Properties predicted by machine learning for real and hypothetical materials (not first-principles results).

Compound; Theory; Remark; Result
GaAs0.3125P0.6875/GaAs heterostructure, strained to GaP (110); ML-HSE06 + spin-orbit coupling; this method failed a lab check; CBM of GaAs relative to GaAs0.3125P0.6875 -0.19 eV
Zn0.5Cd0.5Se/Al0.6875Ga0.3125As0.75Sb0.25 heterostructure, strained to Zn0.625Cd0.375Se (001); ML-HSE06 + spin-orbit coupling; this method failed a lab check; CBM of Al0.6875Ga0.3125As0.75Sb0.25 relative to Zn0.5Cd0.5Se 0.79 eV
CdTe/Hg0.4375Mg0.5625Te heterostructure, strained to Cd0.3125Mg0.6875S0.1875Te0.8125 (001); ML-HSE06 + spin-orbit coupling; this method failed a lab check; CBM of Hg0.4375Mg0.5625Te relative to CdTe -0.09 eV
Si0.25Ge0.75/Si0.9375Sn0.0625 heterostructure, strained to Si0.75Ge0.25 (001); ML-HSE06 + spin-orbit coupling; this method failed a lab check; CBM of Si0.9375Sn0.0625 relative to Si0.25Ge0.75 -0.31 eV